crystal, space group, method, electron polaron binding [meV]
HgBe₂Te₃, "Cc, no. 9", ML-r2SCAN meta-GGA, 12
La₃Lu₂BiO₉, "R3c, no. 161", ML-r2SCAN meta-GGA, 254
NH₄NaBeF₄, "Pna2₁, no. 33", ML-r2SCAN meta-GGA, 253
SnPo, Pca21, ML-r2SCAN+rVV10 and r2SCAN, 0
CaMgO₂, "Pna2₁, no. 33", ML-r2SCAN meta-GGA, 137
KMg(NH)(NH2), Pnma, ML-r2SCAN meta-GGA, 120
BaAgScTe₃, "P2₁/m, no. 11", ML-r2SCAN meta-GGA, 25
LiBaLaTe₃, "P3m1, no. 156", ML-r2SCAN+rVV10 and r2SCAN, 31
CuMg₁₄SbO₁₆, "Pmmm, no. 47", ML-r2SCAN meta-GGA, 177
Zn₂TiSnO₆, "R3, no. 146", ML-r2SCAN meta-GGA, 177
HoWO₄Br, "P1̄, no. 2", ML-r2SCAN meta-GGA, 181
Ba₂Zn(YO₃)₂, "R3̄m, no. 166", ML-r2SCAN meta-GGA, 183